ML-r2SCAN predicts that NbTi2Cr (P4/mmm) has an αs (opaque sample) of 38.9 %.

ML-r2SCAN predicts that KAgCaCl₄ (P-1, triclinic) has an electronic band gap at the r2SCAN level without SOC of 3.92 eV.

ML-r2SCAN predicts that AgBaP₂S₆ (P-1, triclinic) has an estimated band gap volume deformation potential of 0.75 eV.

ML-r²SCAN+U and HSE06 predicts that BaMn₃O₇ (R-3, rhombohedral) has a maximum IR mode intensity of 4478 km/mol.